Estimated by a model fitted to DFT

* PdCoO<sub>2</sub>(0001) (R-3m)/CuS<sub>2</sub>(100) (Pa-3) junction: estimated r2SCAN+rVV10 work per unit area to separate the interface into two free surfaces 3.2 J m⁻²
* Cu(100) (Fm-3m)/Ta<sub>2</sub>Ni(101) (I4/mcm) junction: estimated r2SCAN+rVV10 work per unit area to separate the interface into two free surfaces 4.3 J m⁻²
* I4/mcm TiSb2(110) on I41/amd LuPO4(110): estimated r2SCAN+rVV10 (remark: this method failed a lab check: work of separation) work per unit area to separate the interface into two free surfaces 1.1 J m⁻²
* Sc<sub>3</sub>InN(110) (Pm-3m)/RbHoSe<sub>2</sub>(10-14) (R-3m) junction: estimated r2SCAN+rVV10 (remark: this method failed a lab check: work of separation) work per unit area to separate the interface into two free surfaces 1.1 J m⁻²
* ScPt(111) (Pm-3m)/Rh<sub>2</sub>P(110) (Fm-3m) junction: estimated r2SCAN+rVV10 work per unit area to separate the interface into two free surfaces 3.1 J m⁻²
* Cu(100) (Fm-3m)/TlInSe<sub>2</sub>(100) (I4/mcm) junction: estimated r2SCAN+rVV10 (remark: this method failed a lab check: work of separation) work per unit area to separate the interface into two free surfaces 1.2 J m⁻²
* YSi<sub>2</sub>(11-20) (P6/mmm)/Sr<sub>4</sub>As<sub>2</sub>O(110) (I4/mmm) junction: estimated r2SCAN+rVV10 (remark: this method failed a lab check: work of separation) work per unit area to separate the interface into two free surfaces 0.6 J m⁻²
* MoSe<sub>2</sub>(0001) (P6<sub>3</sub>/mmc)/CaPdF<sub>6</sub>(01-12) (R-3) junction: estimated r2SCAN+rVV10 work per unit area to separate the interface into two free surfaces 0.3 J m⁻²
* Pm-3m Ni3Ge(110) on Cmcm NaAlF4(010): estimated r2SCAN+rVV10 (remark: this method failed a lab check: work of separation) work per unit area to separate the interface into two free surfaces 0.9 J m⁻²
* Sc(0001) on C-terminated W<sub>2</sub>C(110) (ζ-Fe2N structure): estimated r2SCAN+rVV10 (remark: this method has passed no lab check, and failed one on pairs that react) reversible work per unit area to separate the interface into two free surfaces 4.2 J m⁻²
* Al(111) on LaScO<sub>3</sub>(001) (orthorhombic perovskite structure): estimated r2SCAN+rVV10 (remark: this method failed a lab check: a work of adhesion's change between two substrates) reversible work per unit area to separate the interface into two free surfaces 1.3 J m⁻²
* TiC(100) (Fm-3m)/FeRh(100) (Pm-3m) junction: estimated r2SCAN+rVV10 work per unit area to separate the interface into two free surfaces 4.5 J m⁻²
* PtSi(100) (Pnma)/Ti<sub>2</sub>N(110) (P4<sub>2</sub>/mnm) junction: estimated r2SCAN+rVV10 work per unit area to separate the interface into two free surfaces 4.6 J m⁻²
* TaB(111) (Cmcm)/NbN(100) (Fm-3m) junction: estimated r2SCAN+rVV10 work per unit area to separate the interface into two free surfaces 3.2 J m⁻²
* Ti<sub>5</sub>Si<sub>3</sub>(10-10) (P6<sub>3</sub>/mcm)/BaSnO<sub>3</sub>(110) (Pm-3m) junction: estimated r2SCAN+rVV10 (remark: this method failed a lab check: work of separation) work per unit area to separate the interface into two free surfaces 4.3 J m⁻²
* PtTe(0001) (R-3m)/Pa(101) (I4/mmm) junction: estimated r2SCAN+rVV10 work per unit area to separate the interface into two free surfaces 2.1 J m⁻²
* TiGa<sub>3</sub>(001) (I4/mmm)/YNi<sub>2</sub>(100) (Fd-3m) junction: estimated r2SCAN+rVV10 work per unit area to separate the interface into two free surfaces 3.1 J m⁻²
* Th<sub>3</sub>N<sub>4</sub>(01-15) (R-3m)/Gd<sub>3</sub>BiO<sub>3</sub>(20-1) (C2/m) junction: estimated r2SCAN+rVV10 work per unit area to separate the interface into two free surfaces 1.9 J m⁻²
* Pt<sub>2</sub>Ge<sub>3</sub>(100) (Pnma)/TaN(10-10) (P-6m2) junction: estimated r2SCAN+rVV10 work per unit area to separate the interface into two free surfaces 1.7 J m⁻²
* TiB<sub>2</sub>(0001) (P6/mmm)/PtTe<sub>2</sub>(0001) (P-3m1) junction: estimated r2SCAN+rVV10 work per unit area to separate the interface into two free surfaces 2.6 J m⁻²
* YSe(100) (Fm-3m)/CoCr<sub>2</sub>O<sub>4</sub>(100) (Fd-3m) junction: estimated r2SCAN+rVV10 (remark: this method failed a lab check: work of separation) work per unit area to separate the interface into two free surfaces 3.1 J m⁻²
* Sn(101) (I4<sub>1</sub>/amd)/Tl(10-11) (P6<sub>3</sub>/mmc) junction: estimated r2SCAN+rVV10 work per unit area to separate the interface into two free surfaces 1 J m⁻²
* Cu(100) (Fm-3m)/Rb<sub>2</sub>PtS<sub>2</sub>(013) (Immm) junction: estimated r2SCAN+rVV10 (remark: this method failed a lab check: work of separation) work per unit area to separate the interface into two free surfaces 1.2 J m⁻²
* Ca<sub>2</sub>GeO<sub>4</sub>(100) (Pnma)/TeO<sub>2</sub>(110) (P4<sub>1</sub>2<sub>1</sub>2) junction: estimated r2SCAN+rVV10 work per unit area to separate the interface into two free surfaces 0.8 J m⁻²